# A fitted model's guesses

When the (101) surface of Ra2HfS4 (space group I4/mmm) (from the bulk band edges) is calculated with ML-DFT-HSE06, the IP is 5.17 eV.

When MnCr4MoPbO11 (space group F-43m) is calculated with ML-r2SCAN+U, with HSE06's ε∞, the static relative permittivity is 23.1.

When the (100) surface of Rb4Rh2N (space group Fd-3m) is calculated with ML-r2SCAN+rVV10, the E_surf is 0.23 J m⁻².

We ran ML-DFT-r2SCAN on amorphous Sn77Pb12Fe11 oxide (remark: a learned potential made the glass) and found that its dielectric constant κ (static) is 15.5.